Surrogate-model predictions

Within ML-r2SCAN+rVV10, FeCo(110) grown on tetragonal GeO₂(101) (remark: this method failed a lab check: work of separation) is found to have a work of separation of 2.34 J m-2.